README: all listed values are machine-learned estimates of what the stated method would give and should not be cited as calculations or measurements. Some random noise has been added.

[ML-HSE06] The defect-pair binding energy (all species neutral, positive for attraction) for one C atom in place of a host Se atom as a nearest neighbour of one Mn atom adsorbed on the sheet in monolayer WSe2 is 2.34 eV.
Estimated capture energy (drop in energy on adding one neutral interstitial to the neutral cluster) for the H interstitial bound to a vacancy whose nearest neighbours include four Bi in Si (ML-HSE06): about 0.5 eV.
Checked the ML-r2SCAN minimum segregation energy (interface minus semiconductor interior, at the most favourable site) for the Bi_Si substitutional defect located at the Si(001)/amorphous Y0.8Al0.2O1.5 boundary (remark: an idealized interface; a learned potential made the glass) and got -0.1 eV.
Question: For Ni2Ge on Si(110) with interstitial vanadium at the interface (remark: an idealized interface), what is the segregation energy per atom (most stable interface position minus a position inside the semiconductor) in ML-r2SCAN? Answer: about -2.2 eV.
We report the ML-r2SCAN interface segregation energy for an extra W atom between lattice sites at the interface between amorphous La0.8Si0.2O1.6 and Si(001) (remark: an idealized interface; a learned potential made the glass) as -0.7 eV.
We report the ML-HSE06 neutral complex binding energy for the nearest-neighbour configuration of Al at an interstitial site and one Cl atom in place of a host N atom in BN (F-43m) as -0.2 eV.
Checked the ML-HSE06 neutral complex binding energy for the first-neighbour pair formed by Na on a host lattice site and substitutional Na on the C site in C and got 4.76 eV.
In this work, the segregation energy (dopant energy at the best interface site minus that inside the semiconductor) for an interstitial Na atom located at the Ge(111)/NiSi boundary (remark: an idealized interface) at the ML-r2SCAN level is about -1.3 eV.
The ML-r2SCAN+rVV10 work of separation for a film of Co(0001) on tetragonal zirconia-type ZrO2(001) with O at 12.4 atoms per nm² at the interface (remark: this method failed a lab check: a work of adhesion's change between two substrates) is 0.4 J/m².
Entry for an interface holding 3.1 H atoms per square nanometre between Ag(001) and fluorite-type CoSi2(111) (remark: this method has passed no lab check, and failed one on pairs that react): ML-r2SCAN+rVV10 work of separation (relaxed separated slabs minus the joined interface, per unit area, with the impurity on its preferred side) = 2.08 J/m2.
